Surrogate-model predictions

At the estimated r2SCAN+rVV10 level, orthorhombic SrSn (010) grown on cubic TiRu (111) shows a W_sep of 2.01 J/m^2. At the estimated r2SCAN+rVV10 level, tetragonal Pt2Si (101) grown on orthorhombic ScSi (001) shows a W_sep of 2.87 J/m^2. According to estimated r2SCAN+rVV10, P63/mmc Nb2AlC(0001) on P-31c Ti6O(10-10) has a W_sep of 4.32 J/m^2. At the estimated r2SCAN+rVV10 level, tetragonal La2O2Te (103) grown on rhombohedral RbErS2 (10-14) shows a W_sep of 1.03 J/m^2. At the estimated r2SCAN+rVV10 level, P-3m1 CaZn2P2(10-11) on F-43m CdTe(110) shows a W_sep of 0.38 J/m^2. According to estimated r2SCAN+rVV10, orthorhombic perovskite BaPbO3 (001) grown on orthorhombic NiFe2O4 (100) [spinel (110)] has a W_sep of 2.64 J/m^2. At the estimated r2SCAN+rVV10 level, trigonal Ta2C (01-11) grown on cubic ScAl3 (100) shows a W_sep of 3.41 J/m^2. According to estimated r2SCAN+rVV10, face-centered cubic Pt (110) grown on low-BaSi2O5 (100) (remark: this method failed a lab check: work of separation) has a W_sep of 0.72 J/m^2. At the estimated r2SCAN+rVV10 level, P-43m Cu3TaS4(110) on Fm-3m KCl(110) shows a W_sep of 0.53 J/m^2. At the estimated r2SCAN+rVV10 level, B2 TbZn (100) grown on hexagonal TaSi2 (10-11) shows a W_sep of 3.57 J/m^2. At the estimated r2SCAN+rVV10 level, ζ-Fe2N-type W2C (010) grown on PuBr3-type DyCl3 (010) (remark: this method failed a lab check: work of separation) shows a W_sep of 0.99 J/m^2. According to estimated r2SCAN+rVV10, B2 YbIn (111) grown on monoclinic Ga4GeO8 (20-1) (remark: this method failed a lab check: work of separation) has a W_sep of 1.41 J/m^2. According to estimated r2SCAN+rVV10, monoclinic InTaO4 (010) grown on rhombohedral NiTiO3 (10-11) has a W_sep of 1.33 J/m^2. According to estimated r2SCAN+rVV10, Re(0001) on PbF2(110) (fluorite structure) (remark: this method failed a lab check: a work of adhesion's change between two substrates) has a W_sep of 0.92 J/m^2. At the estimated r2SCAN+rVV10 level, hexagonal Ti (0001) grown on PbFCl-type NdSF (001) (remark: this method failed a lab check: work of separation) shows a W_sep of 2.47 J/m^2. According to estimated r2SCAN+rVV10, cubic CdTe (100) grown on cubic GaP (110) has a W_sep of 0.4 J/m^2. According to estimated r2SCAN+rVV10, hexagonal Nb4AlC3 (0001) grown on palmierite-type Ba3P2O8 (01-15) (remark: this method failed a lab check: work of separation) has a W_sep of 1.15 J/m^2. At the estimated r2SCAN+rVV10 level, I4/mcm Fe2B(001) on P4/nmm ZrSiSe(001) shows a W_sep of 1.57 J/m^2. According to estimated r2SCAN+rVV10, P63/mmc Ru2B3(10-12) on Fm-3m KH(100) (remark: this method failed a lab check: work of separation) has a W_sep of 1.25 J/m^2. According to estimated r2SCAN+rVV10, Fm-3m CaS(100) on F-43m VFeSb(110) has a W_sep of 0.82 J/m^2. At the estimated r2SCAN+rVV10 level, hexagonal Ta2AlC (0001) grown on CsCl-type VTc (111) shows a W_sep of 5.03 J/m^2. According to estimated r2SCAN+rVV10, Na (110) on an YSi (111) (CrB structure) substrate (remark: this method has passed no lab check, and failed one on pairs that react) has a W_sep of 0.83 J/m^2. At the estimated r2SCAN+rVV10 level, C2/m Ni3Sn4(100) on F-43m AlP(100) (remark: this method failed a lab check: work of separation) shows a W_sep of 2.28 J/m^2. According to estimated r2SCAN+rVV10, tetragonal TiH2 (112) grown on tetragonal CuAu (110) has a W_sep of 2.35 J/m^2. According to estimated r2SCAN+rVV10, t-ZrO2 (100) grown on rhombohedral Bi2Te2Se (0001) has a W_sep of 0.46 J/m^2. At the estimated r2SCAN+rVV10 level, Pm-3n Nb3Sn(111) on I4/mmm MoSi2(110) shows a W_sep of 3.82 J/m^2. At the estimated r2SCAN+rVV10 level, Cmcm YSi(001) on P42/n Zr3Si(100) shows a W_sep of 2.54 J/m^2. At the estimated r2SCAN+rVV10 level, P42/mnm CoGa3(001) on Fm-3m CaTe(100) (remark: this method failed a lab check: work of separation) shows a W_sep of 1.08 J/m^2. At the estimated r2SCAN+rVV10 level, cubic LaPd3 (100) grown on hexagonal CaAgAs (10-10) (remark: this method failed a lab check: work of separation) shows a W_sep of 2.56 J/m^2. According to estimated r2SCAN+rVV10, Ibam Ba2ZnBi2(011) on P42/mnm TiO2(110) has a W_sep of 1.09 J/m^2. According to estimated r2SCAN+rVV10, hexagonal Pd2Ge (10-10) grown on monoclinic BiO2 (11-1) (remark: this method failed a lab check: work of separation) has a W_sep of 1.83 J/m^2. At the estimated r2SCAN+rVV10 level, C49 ZrSi2 (010) grown on cubic Laves phase MgCu2 (100) shows a W_sep of 2.85 J/m^2.